Machine-learning estimates, not calculations

ML-predicted HSE06 gives N_i-O_i in β-gallia (C2/m) (remark: shallow levels aren't counted) a transition level ε(2+/+) measured down from the CBM of 3 eV. ML-HSE06 predicts that Mn_In-Cu_i in bixbyite indium sesquioxide (Ia-3) (remark: shallow levels aren't counted) has a transition level ε(2+/+) measured down from the CBM of 1.05 eV. ML-HSE06 gives O_N-Sr_Ga in hexagonal gallium mononitride (remark: shallow levels aren't counted) a transition level ε(+/0) measured down from the CBM of 2.97 eV. ML-estimated HSE06 predicts that In_B-Mo_B in h-boron nitride (remark: shallow levels aren't counted) has a transition level ε(2+/+) measured down from the CBM of 4.39 eV.